A fitted model's guesses for real and hypothetical materials (not calculations).

When Zn4Pd4Sr3 (Immm) is calculated with ML-DFT-r2SCAN, the bulk modulus K is 65 GPa.
When Al2CoPO6 (R3) is calculated with ML-DFT-r2SCAN, the bulk modulus K is 221 GPa.